Machine-learning estimates, not calculations

1. polar orthorhombic hafnium dioxide, diffusion of interstitial Se, neutral: surrogate DFT-HSE06 migration barrier 1.12 eV
2. 3C-silicon carbide, complex formed by Ge at the Si position and S at the Si position: ML-estimated DFT-HSE06 pair binding energy ((Ge(Si)-S(Si))⁰ formed from Ge(Si)⁰ + S(Si)⁰, isolated defects minus complex) -0.04 eV